In place of calculations or measurements, all entries below give a machine-learned model's estimate of what the named method would yield. Some random noise has been added.

Going by ML-HSE06, the attachment energy (one extra neutral interstitial joining a neutral cluster, positive if bound) for the vacancy-centred P2V cluster in germanium after capturing the Nb interstitial should be about 2.89 eV.
ML-HSE06 | a vacancy decorated with one Zn on adjacent substitutional sites in Si (Fd-3m) after capturing an extra B atom between lattice sites (remark: all defects neutral) | stepwise interstitial binding energy | about 5.82 eV
Note that the ML-r2SCAN+rVV10 work of separation (relaxed, with the impurity staying on whichever surface gives the lower energy) for the Cu(111)-on-MoSi-ended A15-type Mo3Si(001) interface carrying Ti at a dose of 1.2e15 cm^-2 (remark: this method has passed no lab check, and failed one on pairs that react) is 3.4 J/m².
For the interface between Au(001) and β-gallia-type Ga2O3(010) containing 4.4e14 F atoms per square centimetre (remark: this method failed a lab check: a work of adhesion's change between two substrates), the ML-r2SCAN+rVV10 relaxed separation work is about 1.7 J/m2.
Using ML-r2SCAN, we find that the energy of segregation (dopant at the optimal interface site minus dopant in the semiconductor) for Mg at a site normally held by Ge at the amorphous Lu0.8Nb0.2O1.7/Ge(001) interface (remark: an idealized interface; a learned potential made the glass) is -2.3 eV.
Density functional theory with ML-HSE06 puts the binding energy (separated minus paired, all defects neutral) for the nearest-neighbour configuration of one Li atom in place of a host Si atom and a single Zr atom replacing Si in silicon at 2.54 eV.
Turning to an extra Sc atom between lattice sites immediately neighbouring Sb on the Si sublattice in Si (remark: all defects neutral), the ML-HSE06 defect-defect binding energy amounts to 0.5 eV.
With ML-HSE06, the binding energy (neutral pair relative to its separate neutral parts, positive if bound) for GaP with one F atom in place of a host P atom sitting right next to Br on the P sublattice is about 1.6 eV.
The ML-HSE06 number for the defect-defect binding energy of a complex of the Hf_Ge substitutional defect and interstitial Ni at nearest-neighbour separation in SiGe (remark: all defects neutral) is 0.9 eV.
With exchange and correlation described by ML-HSE06, the defect-pair binding energy (all species neutral, positive for attraction) for substitutional As on the O site as a nearest neighbour of the Be_Sn substitutional defect in SnO2 (P42/mnm) is about 5.4 eV.
Going by ML-r2SCAN+rVV10, the relaxed film-substrate work of separation for the TiAl(101)-on-polar orthorhombic hafnia-type HfO2(110) interface carrying Al at an areal density of 2.7 nm^-2 (remark: this method failed a lab check: a work of adhesion's change between two substrates) should be about 1.8 J/m².
The ML-HSE06 result for the pair binding energy (energy of the isolated neutral defects minus that of the neutral pair) of B at an interstitial site with interstitial Au as its nearest neighbour in hafnon, HfSiO4 is about 3.1 eV.
The ML-HSE06 data give the association energy (energy released on pairing, with all species neutral) for a complex of Ga substituting for Si and the Ti_Si substitutional defect at nearest-neighbour separation in silicon as about 0.5 eV.
ML-r2SCAN predicts the interfacial segregation energy for a single Cu interstitial located at the SiGe3(001)/amorphous SiO2 boundary (remark: an idealized interface; a learned potential made the glass) to be about -0.6 eV.
If ML-HSE06 is used for a single P2CV defect in silicon, the resulting total binding energy (energy released on assembling the neutral cluster from isolated neutral defects) is 4.05 eV.
In the case of a single Ti interstitial at the plane of contact between amorphous Ta0.7La0.3O2.2 and Si(001) (remark: an idealized interface; a learned potential made the glass), the dopant segregation energy from ML-r2SCAN is -1.30 eV.
